Estimates, from a fitted model

# ML-estimated bandgap [electron-volts]; ML-estimated volume per atom V₀ [Å³]; ML-estimated temperature of fusion [K]; ML-estimated heat conductivity [W/m·K]
EuRb2Se4Sn: 1.85 32.9 1160 0.77
InTl2AlSe4: 1.59 27.2 1083 0.472
Al2C3N6: 4.70 11.48 1007 8.8
Ba2ZnTeO6: 3.66 13.65 1838 3.11
W2K2Te2O11: 3.78 15.54 1078 1.30
CeBrO: 3.09 21.3 1798 2.46
AgIn0.8As0.2Se2 (P-4m2): 1.14 26.0 1052 0.463
CoSe3Li3O2: 1.46 16.74 903 2.34
Ca3WN4: 2.79 16.14 1905 5.2
Ba0.9Fe0.1CuGe2O6: 2.78 14.12 1537 2.59
Ga10Cd2O17: 4.30 12.01 1856 6.8
LaCsSe2: 3.20 35.8 1608 1.46
Na0.8Li0.2Ge2N3: 3.52 12.14 1437 10.3
Bi2Fe6Sr3Cl2O14: 1.78 14.59 1500 2.56
Al0.21In0.79P: 1.92 24.2 1348 11.8
SrTi0.5Mo0.5O3: 0.56 12.19 2271 6.0